Calculated results with some random noise added

{"formula": "monoclinic HfO₂", "sg": "No. 14", "case": "Sc_{Hf}–S_{O} complex", "xc": "approximate HSE06", "remark": "the host may rearrange around S_O–Sc_Hf(+7); S_O–Sc_Hf(+7) may not be converged; S_O(+8) may not be converged; a level of S_O–Sc_Hf may be missing", "pair binding energy for (S_{O}–Sc_{Hf})[7+] from S_{O}[8+] + Sc_{Hf}[-] (isolated defects minus complex) [eV]": 2.3}